Machine-learning estimates, not calculations

C (Fd-3m), In on C's site next to a vacancy of C; ML-predicted HSE06 hybrid DFT; binding energy (positive if they attract) (In_C(-1) + v_C(-1) → In_C–v_C(-2)): 8.04 eV
HfZrO4 (Pc), Si on Hf's site next to Zn on Zr's site, an ordered alloy; estimated HSE06 hybrid DFT; binding energy (positive if they attract) (Fermi level at mid-gap): 0.62 eV
2H-MoS2 (P63/mmc), Mg on Mo's site next to N on S's site; ML-estimated HSE06 hybrid DFT; binding energy (positive if they attract) (Mg_Mo(-2) + N_S(-1) → Mg_Mo–N_S(-3)): -0.46 eV
diamond cubic Si (Fd-3m), Al on Si's site next to interstitial Mn; ML-estimated HSE06 hybrid DFT; binding energy (positive if they attract) (between neutral defects): 1.69 eV